Approximate values from a learned model for known or invented materials (not simulated directly)

- N24H26Co (P-1): ML-r2SCAN+rVV10 shifted to the HSE06 gap birefringence at 589 nm 0.186
- Rb$_7$Mn$_2$I$_{11}$ (#5): ML-r2SCAN+U shifted to the HSE06 gap birefringence at 589 nm 0.0086
- K$_3$Al$_6$FePo$_6$ (#29): ML-r2SCAN+rVV10 shifted to the HSE06 gap birefringence at 589 nm 0.35
- Ge$_5$H$_{11}$Br$_2$N$_3$ (#4): ML-r2SCAN+rVV10 shifted to the HSE06 gap birefringence at 589 nm 0.090
- RaBO$_2$(OH) (#14): ML-r2SCAN shifted to the HSE06 gap birefringence at 589 nm 0.055
- Na2Rb3H5 (C2/m): ML-r2SCAN+rVV10 shifted to the HSE06 gap birefringence at 589 nm 0.0068
- SrMn(CN2)2 (Cmcm): ML-r2SCAN shifted to the HSE06 gap birefringence at 589 nm 0.71
- Mg$_2$CoN$_3$ (#36): ML-r2SCAN shifted to the HSE06 gap birefringence at 589 nm 1.22
- Sr$_4$V$_2$O$_9$ (#176): ML-r2SCAN shifted to the HSE06 gap birefringence at 589 nm 0.058
- C16H17NO3V2 (P-1): ML-r2SCAN+rVV10 shifted to the HSE06 gap birefringence at 589 nm 0.228
- RbBiS2 (C2/c): ML-r2SCAN+rVV10 shifted to the HSE06 gap birefringence at 589 nm 0.41
- HgPa$_2$Se$_6$ (#162): ML-r2SCAN shifted to the HSE06 gap with spin–orbit coupling birefringence at 589 nm 0.55
- KTlPaCl$_6$ (#163): ML-r2SCAN+rVV10 shifted to the HSE06 gap birefringence at 589 nm 0.0236
- Ba$_4$Nb$_2$O$_9$ (#176): ML-r2SCAN shifted to the HSE06 gap birefringence at 589 nm 0.091
- Pt$_2$HfO$_6$ (#162): ML-r2SCAN shifted to the HSE06 gap birefringence at 589 nm 0.171
- Na6Mg2CuTc2O12F (R-3m): ML-r2SCAN shifted to the HSE06 gap birefringence at 589 nm 0.52